Nb₃PdPt₄ [Pm] | ML-r2SCAN | reflectance (550 nm): 55.2 %